Machine-learning estimates, not calculations

B on Zn's site next to Ga on Zn's site in wurtzite ZnO was studied in surrogate HSE06, where its fixed-charge binding energy (q = +2) equals -0.47 eV. Ti on C's site next to interstitial vanadium (V, which isn't a vacancy) in 4H-SiC in P63mc was studied in ML-DFT-HSE06, where its association energy (neutral defects, energy cost of separating the pair) equals 1.05 eV. Zr in place of one Hf atom beside a Na atom occupying a Hf site in monoclinic HfO2 in P21/c was studied in ML-HSE06, where its binding energy evaluated at the host's own trapped hole's level equals -0.1 eV. The Hf_Si-Pt_Si pair in Si-I was studied in estimated HSE06, where its binding energy when E_F lies at mid-gap equals 0.57 eV. Within ML-HSE06, P on Hf's site next to interstitial Ni in hafnon (HfSiO4) is found to have a binding energy of the complex formed via P_Hf(+1) + Ni_i(+3) → P_Hf–Ni_i(+4) of -0.36 eV. An extra H atom between lattice sites immediately neighbouring the Co interstitial in diamond-cubic Ge was studied in estimated HSE06, where its neutral binding energy equals 1.5 eV. Within ML-estimated HSE06, the first-neighbour pair formed by Mn at a site normally held by Al and one Mg atom in place of a host Al atom in wurtzite AlN in P63mc is found to have an energy released by the reaction Mg_Al(-1) + Mn_Al(-1) → Mg_Al–Mn_Al(-2) of -0.56 eV. Cr at an interstitial site next to C on the O sublattice in rutile (TiO2) was studied in ML-HSE06, where its neutral complex dissociation energy equals 1.47 eV. The nearest-neighbour configuration of one Zn atom in place of a host Si atom and the O-on-N substitution in β-Si3N4 was studied in surrogate HSE06, where its Fermi-level-dependent binding energy at mid-gap equals 2.38 eV. Within estimated HSE06, the first-neighbour pair formed by substitutional Hf on the Ga site and In on the Ga sublattice in wurtzite GaN is found to have a defect-pair binding energy for Hf_Ga(+1) + In_Ga(0) → Hf_Ga–In_Ga(+1) of 0.02 eV. Within ML-predicted HSE06, Be on Zr's site next to F on O's site in HfZrO4 in Pc (an ordered alloy) is found to have a binding energy (positive if they attract) (between neutral defects) of 4.77 eV. Within ML-HSE06, a V_O vacancy paired with a nitrogen atom at an interstitial site in β-Ga2O3 is found to have a binding energy (positive if they attract) (v_O(+2) + N_i(+1) → v_O–N_i(+3)) of -0.09 eV. F at an interstitial site and In at a site normally held by W on neighbouring sites in 2H-WSe2 was studied in surrogate HSE06, where its pair binding energy for a Fermi level at mid-gap equals -0.39 eV. Substitutional Te on the O site immediately neighbouring I occupying one O site in α-Al2O3 was studied in surrogate HSE06, where its energy released by the reaction I_O(+1) + Te_O(+2) → I_O–Te_O(+3) equals 0.35 eV. S on O's site next to Ta on Be's site in wurtzite BeO in P63mc was studied in ML-HSE06, where its fixed-charge binding energy (q = -3) equals 1.44 eV. B at a site normally held by Cu in the first coordination shell of Ge at a site normally held by Cu in cuprite Cu2O was studied in ML-HSE06, where its reaction energy gain for B_Cu(0) + Ge_Cu(+1) → B_Cu–Ge_Cu(+1) equals 0.27 eV. Cl at a site normally held by O as a nearest neighbour of substitutional Te on the O site in monoclinic ZrO2 was studied in surrogate HSE06, where its binding energy (positive if they attract) (Cl_O(+1) + Te_O(0) → Cl_O–Te_O(+1)) equals 0.54 eV. Interstitial F next to interstitial N in diamond was studied in ML-HSE06, where its charge-conserving binding energy for F_i(-1) + N_i(-1) → F_i–N_i(-2) equals 0.14 eV. The 1NN complex of one K atom in an interstitial position with Te occupying one As site in zinc-blende AlAs was studied in surrogate HSE06, where its energy released by the reaction Te_As(+1) + K_i(+1) → Te_As–K_i(+2) equals -0.35 eV. A complex of nitrogen on the arsenic site and substitutional titanium on the gallium sublattice in zinc-blende GaAs was studied in surrogate HSE06, where its charge-conserving binding energy for N_As(0) + Ti_Ga(+1) → N_As–Ti_Ga(+1) equals 0.04 eV. The B_Si-Na_Si pair in orthorhombic Si2N2O was studied in ML-HSE06, where its charge-conserving binding energy for B_Si(-1) + Na_Si(0) → B_Si–Na_Si(-1) equals 1.32 eV. Within surrogate HSE06, the N_Te substitutional defect directly beside the B-on-Zn substitution in zinc-blende ZnTe is found to have a fixed-charge binding energy (q = 0) of 0.31 eV. Within ML-HSE06, the first-neighbour pair formed by Cd at a site normally held by Ge and Ga occupying one Ge site in quartz-type GeO2 is found to have a complex binding energy for total charge +1 of 1.19 eV. A nearest-neighbor pair of phosphorus on the indium site and substitutional boron on the indium sublattice in bixbyite In2O3 was studied in surrogate HSE06, where its binding energy (positive if they attract) (B_In(+1) + P_In(+2) → B_In–P_In(+3)) equals 0.51 eV. The nearest-neighbour pair of one F atom in place of a host P atom and the Na interstitial in zinc-blende GaP was studied in ML-predicted HSE06, where its binding energy of the +2 complex equals -0.03 eV. The W-on-Al substitution and W on the La sublattice side by side in rhombohedral LaAlO3 was studied in estimated HSE06, where its charge-conserving binding energy for W_Al(+2) + W_La(+1) → W_Al–W_La(+3) equals 0.39 eV. Within ML-HSE06, Mg on the Ga sublattice in the first coordination shell of an interstitial F atom in InGaZnO4 in P2/m (an ordered alloy) is found to have a binding energy (positive if they attract) (between neutral defects) of 0.98 eV. Within ML-estimated HSE06, a complex of magnesium substituting for silicon and selenium on the oxygen site in low quartz (SiO2) is found to have a binding energy at E_F = the valence band's top of 6.54 eV. Within estimated HSE06, tantalum in place of one lanthanum atom next to a Mn_i interstitial in hexagonal La2O3 is found to have a charge-neutral pair binding energy of 1.22 eV. Within ML-estimated HSE06, Ag on Mg's site next to interstitial F in MgO in Fm-3m is found to have a binding energy (positive if they attract) (Ag_Mg(-1) + F_i(-1) → Ag_Mg–F_i(-2)) of -0.13 eV. Within ML-estimated HSE06, a nearest-neighbor pair of silver replacing a boron atom and substitutional silver on the boron sublattice in bulk hexagonal BN is found to have a pair binding energy at total charge +1 of 1.76 eV. Germanium in place of one cadmium atom paired with a Mg_Cd substitution in zinc-blende CdTe in F-43m was studied in ML-HSE06, where its binding energy (positive if they attract) (Fermi level at the valence band's top) equals 0.07 eV.